ML-DFT-r2SCAN gives monoclinic Si2Ge3WO12 (C2/c, #15) a mean linear thermal expansion at 300 K of 3.2 ppm/K.

ML-r²SCAN+rVV10 predicts that cubic cadmium telluride (CdTe) (F-43m, #216) has a mean linear thermal expansion at 300 K of 4.2 ppm/K.

ML-r²SCAN, quasi-harmonic to first order gives triclinic Ti8SnSi7 (P-1, #2) a mean linear thermal expansion at 300 K by r2SCAN of 8.7 10⁻⁶/K.

ML-DFT-r2SCAN predicts that CsScO2 (Fd-3m) has a mean linear thermal expansion at 300 K of 7.0 ppm/K.

ML-r²SCAN, quasi-harmonic to first order predicts that Rb2KCrF6 (Fm-3m) has a mean linear thermal expansion at 300 K by r2SCAN of 26.7 10⁻⁶/K.

ML-r²SCAN+rVV10, quasi-harmonic to first order predicts that orthorhombic La5AsRuN6 (Pmma, #51) has a mean linear thermal expansion at 300 K by r2SCAN of 8.9 10⁻⁶/K.

ML-DFT-r2SCAN gives hexagonal Sr3Mo2O4 (P-6m2, #187) a mean linear thermal expansion at 300 K of 10.4 ppm/K.

ML-r²SCAN+rVV10, quasi-harmonic to first order predicts that CBi (P21/c) has a mean linear thermal expansion at 300 K by r2SCAN of 11.0 10⁻⁶/K.

ML-DFT-r2SCAN gives monoclinic Ni5Te4 (C2/m, #12) a mean linear thermal expansion at 300 K of 15.3 ppm/K.

ML-r²SCAN, quasi-harmonic to first order gives Ba2Zn2F9 (Pnma) a mean linear thermal expansion at 300 K by r2SCAN of 19.2 10⁻⁶/K.

ML-DFT-r2SCAN gives cubic dysprosium(III) sulfide (Dy2S3) (Ia-3, #206) a mean linear thermal expansion at 300 K of 7.2 ppm/K.

ML-DFT-r2SCAN gives monoclinic TiSi17N24 (Pm, #6) a mean linear thermal expansion at 300 K of 1.4 ppm/K.